Estimates from a network trained on simulations (not simulated directly).

Calculations on BaLaNbTe3 (P-1) with ML-DFT-HSE06 yield an electronic zero-frequency reflectivity R(0) of 0.28.